Approximate values: calculated results with some random noise added.

With exchange and correlation described by approximate HSE, the binding energy Eb (> 0 is attractive) for neutral pair from neutral constituents for C on Ga's site next to Sn on Ga's site in wurtzite GaN (P63mc) is about 1.66 eV.
The binding energy Eb (> 0 is attractive) for neutral pair from neutral constituents that approximate HSE assigns to a pair made of an As-on-Ga antisite and a Ga-on-As antisite (As(Ga)–Ga(As)) in zincblende GaAs (F-43m, #216) is 2.40 eV.
In this work, the binding energy Eb (> 0 is attractive) for neutral pair from neutral constituents for Al on Mg's site next to Li on Mg's site in MgO (Fm-3m) at the approximate HSE level is 6.6 eV.
For the binding energy Eb (> 0 is attractive) for neutral pair from neutral constituents for a pair made of a Si substitutional and a native C interstitial (Si(C)–C(i)) in C (Fd-3m, #227), the approximate HSE value is 0.8 eV.
The short answer is that the approximate HSE binding energy Eb (> 0 is attractive) for neutral pair from neutral constituents for C on P's site next to a vacancy of In in zinc-blende InP (F-43m) (remark: C_P–v_In(0) can rearrange into a lower defect; C_P–v_In can rearrange into a lower defect; v_In(0) can rearrange into a lower defect; the host may rearrange around v_In(0); v_In can rearrange into a lower defect) is 1.38 eV.
According to approximate HSE, the binding energy Eb (> 0 is attractive) for neutral pair from neutral constituents for C on Si's site next to interstitial H in β-Si3N4 (P63/m) equals 2.22 eV.
In the case of a pair made of a N-for-Se substitution and a Re-for-W substitution (N(Se)–Re(W)) in 2H-WSe2 (remark: the donor level of Re_W is probably too deep), the binding energy Eb (> 0 is attractive) for neutral pair from neutral constituents from approximate HSE is about 1.2 eV.
Method: approximate HSE; property: binding energy Eb (> 0 is attractive) for neutral pair from neutral constituents; structure: a pair made of an In-for-Ga substitution and a Mg-for-Ga substitution (In(Ga)–Mg(Ga)) in wurtzite GaN (P63mc, #186) (remark: a level of In_Ga–Mg_Ga(0) may be missing); value: about -0.37 eV.
